tetragonal magnesium palladium silicide (MgPd2Si2) (space group P4/nmm) / ML-DFT-r2SCAN / vibrational free energy (100 K): 33.5 meV/atom
monoclinic nickel magnesium oxide (Ni2MgO3) (space group C2) / ML-DFT-r2SCAN / vibrational free energy (100 K): 64.2 meV/atom
tetragonal rubidium neodymium telluride (RbNdTe4) (space group P4/nbm) / ML-r²SCAN+rVV10 / vibrational free energy (100 K): 6.7 meV/atom
orthorhombic Y2TeSe2 (space group Immm) / ML-r²SCAN+rVV10 / vibrational free energy (100 K): 16.8 meV/atom